Values estimated by a neural network for known or invented materials.

| Compound | Space group | Method | Result |
|---|---|---|---|
| Cs2CuIBr6 | I4/mmm, tetragonal | ML-r2SCAN+rVV10 | hole mass 0.36 m_e |
| NaSc5S8 | I-4, tetragonal | ML-r2SCAN | mean electron mass 1.37 m_e |